Surrogate-model predictions

germanium, complex of titanium substituting for germanium and a nickel atom at an interstitial site / ML-HSE06 / binding energy of the neutral pair 0.19 eV
rutile GeO2, fluorine substituting for oxygen paired with a Ti_Ge substitution / estimated HSE06 / binding energy (positive if they attract) (F_O(+1) + Ti_Ge(0) → F_O–Ti_Ge(+1)) 0.12 eV
sinoite (Si2N2O), carbon on the oxygen site next to germanium replacing a silicon atom / surrogate HSE06 / reaction energy gain for C_O(0) + Ge_Si(0) → C_O–Ge_Si(0) 0.37 eV
MgO (Fm-3m), single C interstitial with the O vacancy as its nearest neighbour / ML-HSE06 / pair binding energy (v_O(+2) + C_i(+2) → v_O–C_i(+4)) -0.07 eV
zincite (ZnO), B_Zn-Ga_Zn pair / ML-estimated HSE06 / pair binding energy (B_Zn(+1) + Ga_Zn(+1) → B_Zn–Ga_Zn(+2)) -0.47 eV
silicon, nearest-neighbor pair of an extra, interstitial sodium atom and a lithium interstitial / ML-HSE06 / binding energy (positive if they attract) (Fermi level at the valence band's top) -0.33 eV
ZrSiO4 (I41/amd), first-neighbour pair formed by B substituting for Zr and La on the Zr sublattice / ML-estimated HSE06 / complex binding energy for total charge +1 1.4 eV
diamond (C), extra, interstitial Mn atom beside a Fe_i interstitial / ML-estimated HSE06 / binding energy of the +1 complex 2.02 eV